Values estimated by a neural network (not first-principles results):

## Cu2WO4 (space group #2), Mg substitutional on Cu
ML-r2SCAN with HSE06 band edges results
remark: further charges may be stable
charge-state transition level (0/+) referenced to the VBM: 1.65 eV